Estimated by a model fitted to DFT

Within surrogate r2SCAN+rVV10, TaN (10$\bar{1}$1) [P$\bar{6}$2m] covered by body-centered tetragonal In (001) is found to have a work of separation of 1.6 J/m². Within surrogate r2SCAN+rVV10, P63/mmc Ru(10-11) on I41/amd YVO4(100) (remark: this method failed a lab check: work of separation) is found to have a work of separation of 1.14 J/m². layered LiNbO$_{2}$ (0001) covered by trigonal Ti$_{3}$O (0001) was studied in surrogate r2SCAN+rVV10 (remark: this method failed a lab check: work of separation), where its work of separation equals 1.09 J/m². Within surrogate r2SCAN+rVV10, orthorhombic PdP$_{2}$O$_{6}$ (010) covered by CsCl-type LiTl (111) (remark: this method failed a lab check: work of separation) is found to have a work of separation of 1.41 J/m². Within surrogate r2SCAN+rVV10, I-43m Li3NbO4(110) on Fm-3m HfO2(110) is found to have a work of separation of 1.15 J/m². bcc Nb (110) covered by tetragonal TiH$_{2}$ (112) was studied in surrogate r2SCAN+rVV10, where its work of separation equals 2.92 J/m². tetragonal Ta$_{5}$Si$_{3}$ (101) covered by hexagonal Pd$_{2}$Ge (11$\bar{2}$1) was studied in surrogate r2SCAN+rVV10, where its work of separation equals 3.7 J/m². Within surrogate r2SCAN+rVV10, P6₃/mmc BaNiO₃(11-20) with a P4/mmm FePt(101) overlayer (remark: this method failed a lab check: work of separation) is found to have a work of separation of 1.53 J/m². P63/mmc Hf3Al3C5(0001) on I41/amd Sn(101) was studied in surrogate r2SCAN+rVV10, where its work of separation equals 2.15 J/m². rhombohedral MoS$_{2}$ (0001) covered by cubic KMgF$_{3}$ (110) was studied in surrogate r2SCAN+rVV10, where its work of separation equals 0.25 J/m². cubic Cs$_{2}$PbCl$_{6}$ (100) covered by fcc Cu (110) was studied in surrogate r2SCAN+rVV10 (remark: this method failed a lab check: work of separation), where its work of separation equals 0.4 J/m². rhombohedral RbHoS$_{2}$ (0001) covered by rutile IrO$_{2}$ (100) was studied in surrogate r2SCAN+rVV10 (remark: this method failed a lab check: work of separation), where its work of separation equals 0.53 J/m². Within surrogate r2SCAN+rVV10, orthorhombic PtGe (001) covered by tetragonal TiGa$_{3}$ (001) is found to have a work of separation of 2.47 J/m². Within surrogate r2SCAN+rVV10, palmierite-type Ba$_{3}$V$_{2}$O$_{8}$ (0001) covered by cubic VN (100) (remark: this method failed a lab check: work of separation) is found to have a work of separation of 0.39 J/m². trigonal Ti$_{2}$O (01$\bar{1}$1) covered by fcc Co (100) was studied in surrogate r2SCAN+rVV10, where its work of separation equals 4.07 J/m². bcc Mo (100) covered by perovskite Ti$_{3}$AlN (110) was studied in surrogate r2SCAN+rVV10, where its work of separation equals 4.86 J/m². Within surrogate r2SCAN+rVV10, C2/m CuAl(11-2) on Pnma LaYO3(001) (remark: this method failed a lab check: work of separation) is found to have a work of separation of 1.81 J/m². Pm-3m FeCo(110) on F-43m GaAs(111)B was studied in surrogate r2SCAN+rVV10 (remark: this method failed a lab check: work of separation), where its work of separation equals 2.56 J/m². Within surrogate r2SCAN+rVV10, cubic BaZrO$_{3}$ (100) covered by cubic YSe (100) (remark: this method failed a lab check: work of separation) is found to have a work of separation of 1.29 J/m². Within surrogate r2SCAN+rVV10, hexagonal WS$_{2}$ (0001) covered by B2 ErMg (110) (remark: this method failed a lab check: work of separation) is found to have a work of separation of 1.33 J/m². R32 Ni3Se2(10-11) on F-43m YPtSb(100) was studied in surrogate r2SCAN+rVV10 (remark: this method failed a lab check: work of separation), where its work of separation equals 1.27 J/m². Pm-3m YPd3(111) on C2/m CuAl(001) was studied in surrogate r2SCAN+rVV10, where its work of separation equals 3.08 J/m². Within surrogate r2SCAN+rVV10, tetragonal PdHg (111) covered by cubic TiIr$_{3}$ (100) is found to have a work of separation of 3.64 J/m². Within surrogate r2SCAN+rVV10, Pm-3m MgAu(110) on Fm-3m CaF2(111) (remark: this method failed a lab check: work of separation) is found to have a work of separation of 0.66 J/m². Within surrogate r2SCAN+rVV10, orthorhombic LaYO$_{3}$ (001) covered by cubic CoGa (110) (remark: this method failed a lab check: work of separation) is found to have a work of separation of 1.21 J/m². Hf (0001) in contact with C-terminated Ti$_{3}$AlC (111) (antiperovskite structure) was studied in surrogate r2SCAN+rVV10 (remark: this method has passed no lab check, and failed one on pairs that react), where its work of separation equals 4.7 J/m². P-6m2 LiPd(0001) on Pm-3m LuPd(111) was studied in surrogate r2SCAN+rVV10, where its work of separation equals 3.16 J/m². Within surrogate r2SCAN+rVV10, trigonal GeO$_{2}$ (10$\bar{1}$0) covered by cubic ZnAl$_{2}$O$_{4}$ (111) is found to have a work of separation of 2.39 J/m². Within surrogate r2SCAN+rVV10, monoclinic TaAs$_{2}$ (20$\bar{1}$) covered by α-Al (110) is found to have a work of separation of 1.73 J/m². Within surrogate r2SCAN+rVV10, C2/m TaAs2(20-1) on Pm-3m YbPd(110) is found to have a work of separation of 2.21 J/m². Pm-3m ScPt3(110) on P4/mmm Ba2Nb5O9(001) was studied in surrogate r2SCAN+rVV10, where its work of separation equals 1.94 J/m². Within surrogate r2SCAN+rVV10, I4/mmm Pt2Si(100) on Cmcm ZrGe2(001) is found to have a work of separation of 2.54 J/m².